Calculated results with some random noise added

approximate HSE06 run on o-hafnium(IV) oxide in Pca21, hydrogen at an interstitial site paired with a hafnium-site vacancy (remark: v_Hf can rearrange into a lower defect) finished: pair binding energy for (V_{Hf}-H_{i})′ formed from V_{Hf}′′ + H_{i}^• (energy released on pairing) = 1.72 eV
approximate HSE06 run on ordered Hf0.5Zr0.5O2 in Pc, substitutional nitrogen impurity at the oxygen site paired with a substitutional aluminum impurity at the zirconium site, an ordered alloy finished: pair binding energy for (Al_{Zr}-N_{O})′′ formed from Al_{Zr}′ + N_{O}′ (energy released on pairing) = -0.21 eV
approximate HSE06 run on wurtzite gallium mononitride in P63mc, substitutional manganese impurity at the gallium site paired with a substitutional aluminum impurity at the gallium site finished: pair binding energy for (Al_{Ga}-Mn_{Ga})^• formed from Al_{Ga}^× + Mn_{Ga}^• (energy released on pairing) = 0.02 eV